A fitted model's guesses (not calculations):

formula, symmetry, theory, estimated minimum vertical gap between the valence and conduction bands [eV]
N1 Na1 O3, R3m, ML-r2SCAN, 3.78